Estimates, from a fitted model

For each compound: ML-estimated static dielectric constant; ML-estimated elastic modulus [gigapascals]; ML-estimated band gap energy [eV]; ML-estimated temperature of fusion [kelvins]; ML-estimated thermal conductivity κ [W/mK]
N3NdZn 22.4 162 1.89 1377 4.63
Ba5O15Sb3V 16.7 116 3.06 1806 1.59
Ca2MgGe2O7 12.8 65 5.49 1631 2.35
BaF6Mn 8.7 59 4.05 996 1.94
Bi0.48Y0.52VO4 23.8 111 2.62 1553 2.36
Y2CuSnO6 14.4 175 2.34 2014 3.27
Ba2O7TlYZn2 16.7 127 2.80 1684 1.64
La4O12Si3 14.3 148 6.60 2073 3.15
FeLi3O8Ti2 23.2 180 1.91 1362 2.73
AlO8Se2V 14.4 86 2.80 896 2.34
Mn2Ru3O8 14.6 144 0.87 1535 5.3
Eu0.6Gd0.4CrO3 19.5 233 1.92 2245 4.17
C2N2OTl2 13.0 20.6 3.00 545 1.16
CaGeO6Y2 13.1 179 5.40 2120 3.71
Al4BGa2PSb6 14.2 87 1.04 1088 4.63
Ca4Ti3O10 175 222 3.40 2099 2.61
NaZn0.9Mg0.1F3 (Pm-3m) 10.1 83 7.37 1067 3.05
Ge2N2S 8.6 124 3.13 1409 18.1
La2CoPbS6 28.1 76 0.92 1441 0.87
Cr2Cs4O13V2 7.7 29.8 2.22 926 1.15
Cd0.9Zn0.1As2 16.9 57 0.98 902 1.72
LuMn2TaO6 20.8 181 2.94 2037 2.43
LiNb2NdO7 34.0 146 3.73 1664 1.27
Mg2Ge0.94Sn0.06 22.1 100 0.62 1331 4.76
O9P2S2 5.7 53 6.02 548 5.2
Cd3O4Sr 16.2 133 2.59 1793 3.70
Cl5V 5.4 14.9 1.89 319 1.28
BaNNbS2 43.1 93 1.19 1556 1.43
Sr(OH)Br 7.4 35.7 5.75 979 2.24
Nb2O8ZnZr 26.1 168 4.01 1780 1.90